Formula	Space group	System	Theory	Remark	Result
Sc9Zn3Ge8Te	P-42m	-	ML-r2SCAN+rVV10	-	bulk elastic modulus 88 GPa
Ru(10-10)/ML h-BN	-	-	ML-r2SCAN+rVV10 with HSE06 band edges	this method failed a lab check	Ec − EF at the interface 2.38 eV
In2Pt2Y3	Pbcm, no. 57	In_Pt–Pt_In double antisite, charge: 0	ML-r2SCAN	-	energy cost of swapping two nearby atoms 1.23 eV
(001) Ca2PdSb surface	P2_1/m, no. 11	-	ML-r2SCAN	-	work function Φ 2.28 eV